None of the values below was calculated or measured; each is a machine-learned estimate of what the named method would yield. Some random noise has been added.

For reference, the surrogate DFT-HSE06 E_bind for neutral pair from neutral constituents (positive if bound) for a complex of O at the C position and a W interstitial defect in 3C-silicon carbide is about 2.94 eV.
As for interstitial Ru next to interstitial Ti in zinc-blende GaSb (F-43m), the pair binding energy for neutral pair from neutral constituents (positive if bound) with surrogate DFT-HSE06 comes out at about 2.19 eV.
This section concerns a vacancy–Al defect pair (V_Se–Al_Zn) in zinc selenide, whose pair binding energy (energy cost of separating the pair) for neutral pair from neutral constituents in surrogate DFT-HSE06 is 0.6 eV.
For the binding energy of the complex for neutral defects (isolated defects minus complex) of the Au–Te complex (Au_i–Te_O) in cubic In2O3, surrogate DFT-HSE06 yields 0.72 eV.
Q: What is the surrogate DFT-HSE06 complex binding energy (positive = bound) for neutral defects for Zn-site Si next to Zn-site vanadium in cubic zinc telluride? A: 0.57 eV.
Evaluating the binding energy (cost of moving the two defects far apart, all species neutral) for substitutional H on the Se site next to a single Ti atom replacing Mo in monolayer MoSe2 with surrogate DFT-HSE06 gives 1.1 eV.
We report the surrogate DFT-HSE06 binding energy (positive means attraction) for neutral defects for an Au–Pt defect pair (Au_Ti–Pt_i) in tetragonal strontium titanate as 2.83 eV.
The surrogate DFT-HSE06 pairing energy (neutral defects, positive if bound) for an oxygen self-interstitial complexed with a copper interstitial defect in sinoite (disilicon dinitride oxide) is 3.6 eV.
The surrogate DFT-HSE06 prediction for the binding energy (neutral pair from neutral constituents, energy released on pairing) of Li_{Al}–Zn_{i} in rhombohedral perovskite LAO is 6.51 eV.
Next is a Bi–Ag defect pair (Bi_N–Ag_i) in wurtzite aluminum nitride, where surrogate DFT-HSE06 puts the E_bind (energy released on pairing) for neutral pair from neutral constituents at 0.12 eV.
In the case of a vanadium-for-Si substitution adjacent to Fe at an interstitial site in HfSiO4 (I41/amd, No. 141), the E_b (positive = bound) for neutral defects from surrogate DFT-HSE06 is 0.9 eV.
